A fitted model's guesses for possibly hypothetical materials (not calculations):

crystal, theory, remark, result
"Si0.5Ge0.5/Al0.375Ga0.625P, strained to GaAs (001)", ML-HSE06 with spin–orbit coupling, this method failed a lab check, conduction-band edge of Al0.375Ga0.625P above that of Si0.5Ge0.5 0.1 eV
In0.8125Ga0.1875As0.75P0.25/InP on InP(001), ML-HSE06 with spin–orbit coupling, this method failed a lab check, conduction-band edge of InP above that of In0.8125Ga0.1875As0.75P0.25 0.3 eV
Al0.625Ga0.375As0.0625Sb0.9375/Al0.25Ga0.75As0.5Sb0.5 on InP(001), ML-HSE06 with spin–orbit coupling, this method failed a lab check, conduction-band edge of Al0.25Ga0.75As0.5Sb0.5 above that of Al0.625Ga0.375As0.0625Sb0.9375 -0.2 eV
AlP0.4375Sb0.5625/MgS0.1875Se0.8125 on InP(001), ML-HSE06 with spin–orbit coupling, this method failed a lab check, conduction-band edge of MgS0.1875Se0.8125 above that of AlP0.4375Sb0.5625 0.1 eV